| Formula | Symmetry | Case | Theory | Remark | Result |
|---|---|---|---|---|---|
| amorphous Ge12As14Se74 | - | - | ML-r2SCAN+rVV10 | a learned potential made the glass | mass density ρ_m 4.24 g/cc |
| rubidium tungstate (Rb2WO4) | C2/m, No. 12 | (110)-oriented surface | ML-r2SCAN | - | VBM depth below vacuum 5.82 eV |
| K3TlNiPtBr6O2 | C2/c | - | ML-r2SCAN+U | - | shear modulus 8.9 GPa |
| Co3Sn(PO4)4 | Pm, No. 6 | - | ML-HSE06 | - | estimated band gap 1.82 eV |
| Fm-3m HfO2(110) on I4/mmm Sr4P2O(101) | - | - | ML-r2SCAN+rVV10 with HSE06 band edges | - | VBO (HfO2 − Sr4P2O) -2.87 eV |
| LiLuPb2O6 | C2/c, No. 15 | (010)-oriented surface, from the bulk band edges | ML-HSE06 | - | VBM depth below vacuum 7.65 eV |
| amorphous hafnium lanthanum yttrium oxynitride (Hf0.5La0.44Y0.06O0.821N0.619) | - | - | ML-r2SCAN with HSE06's shift | a learned potential made the glass; this method failed a lab check | estimated E_g (Tauc) 3.22 eV |
| MgBe3Cd2Se2S4 | Cmc21 | S vacancy | ML-HSE06 | further charges may be stable | E(0/-1) - E_VBM 3.27 eV |